* LaSc8SnS8 (P1): ML-r2SCAN+rVV10 E$_{coh}$ per atom 5.7 eV/atom